Learned estimates of DFT results for materials that may not exist:

| Crystal | Space group | Theory | Compression modulus [GPa] |
|---|---|---|---|
| trigonal HfMoTe2Se2 | P-3m1, No. 164 | ML-r2SCAN | 26.5 |